Crystal & Space group & Functional & Remark & Result \\
\hline
monoclinic lanthanum rhodium titanium oxide LaRhTi2O7 & C2 & ML-DFT (r2SCAN) & - & IR intensity summed over all modes 14785 km/mol \\
trigonal Rh-Zn-Al compound Rh3Zn2Al & P-3m1 & ML-DFT (r2SCAN) & - & elastic constant C33 364 GPa \\
rhombohedral cadmium tantalum oxide Cd5Ta4O15 & R-3m & ML-DFT (r2SCAN) & - & maximum polar-mode LO frequency ωLO 839 cm⁻¹ \\
trigonal silver indium protactinium chloride AgInPaCl6 & P-31c & ML-r2SCAN+rVV10 shifted to the HSE06 gap & - & n (E ∥ c, λ = 589 nm) 1.83 \\
Cs2TeBr2F4 & P-1 & ML-DFT (r2SCAN) & - & tensile modulus 13.3 GPa \\
Hf2MnAl4Zn9Rh12 & Cm & ML-DFT (r2SCAN) & - & Fermi-level DOS including spin-orbit effects 0.243 per eV per atom \\
monoclinic silver selenide Ag8Se & P21/c & ML-DFT (r2SCAN) & - & elastic constant C33 118 GPa \\
amorphous Zn54Al27Te19 oxide & - & ML-r2SCAN with HSE06's shift & a learned potential made the glass; this method failed a lab check & n at 633 nm 1.928 \\